# ML estimates (not simulated directly)

ML-r²SCAN+U run on trigonal CrErO₆Te (P3̄1c) (remark: 4f moments left out) finished: volume scaling exponent of the magnetic moment = 0.11
ML-r2SCAN run on orthorhombic CaO₄Sr (Pmm2) finished: estimated minimum direct band gap = 3.61 eV
ML-r²SCAN, against HSE06's band edges run on Rh2Mo3O12 (P21/c), interstitial Co finished: trap depth of the deepest defect level, relative to the nearest band edge = 1.08 eV
ML-r2SCAN run on trigonal NSi₆Ta₁₀ (P3̄1m) finished: imaginary part of the interband dielectric function at 3 eV = 15.3